Estimates, from a fitted model

Columns: ML-estimated band-gap energy [electron-volts]; ML-estimated Debye temperature [K]
Na0.06Li0.94I: 5.9 190
AgKS₄Y₂: 2.5 280
Cs2ZrO3: 4.9 230
Ag₂Al₂As₂Se₉: 1.8 190
orthorhombic Tl₂GeO₀.₈₁S₂.₁₉ (#44): 2.1 150
Ni₀.₆Zn₀.₄C₂S₂N₂: 3.1 250
Cd₅P₄Rb₂: 1.1 220
CsO₈SbSe₂: 4.0 230